Surrogate-model predictions for real and hypothetical materials (not first-principles results).

Formula; Symmetry; Case; Functional; Result
Hf2Ge2Sn; P42/mnm; (101) surface; ML-RPBE; RPBE ΔE_ads(*H) -0.31 eV
(0 1 0)-oriented MoW₂N₅ surface; No. 7; -; an ML model of the study of adsorption in HSE06 (starting from r2SCAN's structures); E_ads of CO (HSE06) -1.85 eV
(1 1 0)-oriented PtTcTi₂ surface; No. 225; -; ML-r2SCAN meta-GGA; adsorption energy E_ads of O at the r2SCAN level -2.58 eV
(1 1 0)-oriented AuMoCr surface; No. 5; -; ML-RPBE; OH adsorption energy (RPBE) -0.66 eV
(0 0 1)-oriented W₂Pd₂V₂Ti₄Ra₃ surface; No. 123; -; an ML model of the study of adsorption in HSE06+D4 (starting from r2SCAN's structures); HSE06+D4 adsorption energy of oxygen -1.35 eV
(1 0 0)-oriented Pd₁₃Ir₃Sb₁₆ surface; No. 10; -; an ML model of the study of adsorption in HSE06 (starting from r2SCAN+rVV10's structures); oxygen adsorption energy calculated with the HSE06 hybrid functional 1.59 eV
(202̄1)-oriented ZrC surface; No. 187; -; an ML model of the study of adsorption in HSE06+D4 (starting from r2SCAN's structures); HSE06+D4 adsorption energy of hydrogen -1.35 eV
Na7CaBi; P3m1; (0001) surface; ML-RPBE; RPBE ΔE_ads(*N) 0.29 eV
Sr2Zn6Ge3; P-62m; (41-50) surface; ML-BEEF-vdW, on RPBE's structures; BEEF-vdW oxygen adsorption energy E_ads -1.13 eV
(0001)-oriented ZrScC surface; No. 194; -; an ML model of the study of adsorption in HSE06+D4 (starting from r2SCAN+rVV10's structures); HSE06+D4 adsorption energy of hydrogen -1.47 eV
Dy2TeS2; Immm; (100) surface; an ML model of the study of adsorption in HSE06 (starting from r2SCAN's structures); E_ads of H₂O (HSE06) -0.84 eV
(1 0 0)-oriented Zn₃Cu₂Nb surface; No. 123; -; an ML model of the study of adsorption in HSE06+D4 (starting from r2SCAN's structures); adsorption energy E_ads of OH calculated using HSE06 with the D4 dispersion correction -1.45 eV
(202̄3)-oriented Be₃Ta₂Ge surface; No. 194; -; ML-RPBE; RPBE ΔE_ads(*H) -0.87 eV
(0 1 1̄)-oriented In₅Ga₆Si₃SnSb₃Te₄ surface; No. 2; -; ML-r2SCAN meta-GGA; adsorption energy E_ads of H at the r2SCAN level -0.17 eV
(1 0 0)-oriented InTh₃SrN₃ surface; No. 221; -; ML-RPBE; OH adsorption energy (RPBE) -1.76 eV
Pd6Ga; R-3m; (01-12) surface; ML-RPBE; RPBE ΔE_ads(*C) 2.15 eV